Estimates, from a fitted model

Columns: ML-estimated formation enthalpy [eV/at.]; ML-estimated Knoop hardness [gigapascals]; ML-estimated coefficient of thermal expansion [10⁻⁶/K]
Co3P, -0.40 7.6 12.0
LuMg3BPt6Rh3, -0.69 6.1 10.4
Ca3P4, -1.09 4.6 13.5
Sr2Ni7F18, -2.68 3.3 14.2
Y2Te3, -1.61 2.1 12.0
SrZn3O4, -2.09 5.5 10.0
SnZr2O6, -3.18 10 4.6
Na3Tm2MoN5, -0.98 6.3 13.3
Ta0.92Sb3.08, -0.20 3.7 9.7
Cr3PdAs, -0.22 5.2 13.4
TiZn, -0.23 2.5 12.1
LiSmO2, -3.16 5.6 13.9
Ce3InZr0.3736C0.5604N0.025, -0.51 2.9 10.8
Cd3Se2Br2, -0.84 0.75 18.5
Ni5Te, -0.11 3.2 14.2
YbAs4, -0.56 3.3 12.5